Estimated by a model fitted to DFT

Crystal & Symmetry & Case & Method & Migration barrier [eV] \\
\hline
TiO2 & I41/amd & vanadium migration by the interstitial mechanism, anatase, charge +3 & ML-r2SCAN & 1.21 \\
wurtzite gallium nitride & No. 186 & niobium–vacancy pair moving on the gallium sublattice, 1- charge state & ML-r2SCAN & 2.66 \\
fluorite-type cobalt disilicide & No. 225 & bismuth–vacancy pair moving on the cobalt sublattice & ML-estimated r2SCAN & 3.09 \\
zincblende zinc telluride & No. 216 & iron–vacancy pair moving on the zinc sublattice, 1- charge state & surrogate HSE06 & 1.29 \\